# Surrogate-model predictions for materials that may not exist (not first-principles results)

Task: estimate the ML-HSE06 result for tetragonal SrMg2H6 (space group #123).
Answer: predicted band gap 3.60 eV

Task: estimate the ML-HSE06 result for triclinic C10H13BrO4S (space group #2).
Answer: predicted band gap 5.00 eV

Task: estimate the ML-HSE06 result for rhombohedral Sr2GaSbO6 (space group #148).
Answer: predicted band gap 3.33 eV

Task: estimate the ML-DD-RSH-CAM with spin-orbit coupling result for orthorhombic Mg2HgSeTe2 (space group #36).
Answer: predicted band gap 2.36 eV

Task: estimate the ML-HSE06 result for orthorhombic Na4Ag2BiP (space group #38).
Answer: predicted band gap 1.01 eV

Task: estimate the ML-HSE06 result for cubic KNdTi2O6 (space group #225) (remark: 4f levels left out).
Answer: predicted band gap 3.38 eV

Task: estimate the ML-HSE06 result for SnGe3H8S4 (space group R3m).
Answer: predicted band gap 3.35 eV

Task: estimate the ML-HSE06 result for rhombohedral nickelous bromide (space group #166).
Answer: predicted band gap 3.39 eV

Task: estimate the ML-HSE06 result for tetragonal RbFe4Te3Sb (space group #129).
Answer: predicted band gap 0.66 eV

Task: estimate the ML-HSE06 result for monoclinic AgFeS4 (space group #10).
Answer: predicted band gap 0.00 eV

Task: estimate the ML-GW (G₀W₀@HSE06) result for CdIn2GeSb4 (space group I-42m).
Answer: predicted band gap 0.32 eV

Task: estimate the ML-HSE06 result for monoclinic Ca3BiSb (space group #15).
Answer: predicted band gap 1.22 eV

Q: What does ML-HSE06 give for monoclinic Sr6As2P (space group #14)?
A: The predicted band gap is 0.00 eV.

Q: What does ML-HSEsol give for triclinic Sr3PbGa8(PtO3)16 (space group #1)?
A: The predicted band gap is 2.60 eV.

Q: What does ML-HSE06 give for tetragonal MgCdFe4O8 (space group #87)?
A: The predicted band gap is 3.16 eV.

Task: estimate the ML-HSE06 result for triclinic CuCo2PtS6 (space group #1).
Answer: predicted band gap 0.00 eV